This document contains no calculations or measurements, only machine-learned estimates of what each named method would give. Some random noise has been added.

We consider Ru on Zr's site next to interstitial Ti in monoclinic ZrO2 (P21/c), for which the ML-predicted HSE06 hybrid DFT complex binding energy for neutral pair from neutral constituents (positive = bound) is 6.1 eV.
Entry for the Be_Al-Hf_i complex in rhombohedral lanthanum aluminum oxide (R-3c, #167): ML-predicted HSE06 hybrid DFT binding energy (positive if they attract) (between neutral defects) = 8.7 eV.
In the ML-predicted HSE06 hybrid DFT description of the Au–Bi complex (Au_{Ti}–Bi_{O}) in rutile titanium dioxide, the binding energy (positive if they attract) (between neutral defects) is 3.45 eV.
For S on Se's site next to interstitial Zn in 2H-WSe2 (P63/mmc), ML-predicted HSE06 hybrid DFT gives the association energy for neutral pair from neutral constituents (positive if bound) as 0.6 eV.
ML-predicted HSE06 hybrid DFT puts the Eb for neutral defects (energy released on pairing) for the Be–Mg complex (Be(Al)–Mg(Al)) in zinc-blende AlAs (#216) at 1.2 eV.
If ML-predicted HSE06 hybrid DFT is used for a vacancy of W next to In on W's site in 2H-WS2 (P63/mmc), the resulting pairing energy (neutral defects, positive = bound) is 0.7 eV.
Applied to a H(S)-Mn(i) pair in zinc-blende ZnS (F-43m), ML-predicted HSE06 hybrid DFT gives the complex binding energy (neutral pair from neutral constituents, positive means attraction) as 3.05 eV.
